Machine-learning estimates, not calculations

formula & symmetry & system & theory & pair binding energy at total charge -1 [eV] \\
\hline
C & Fd-3m & Ni_i interstitial beside Bi substituting for C & ML-estimated HSE06 & 1.74 \\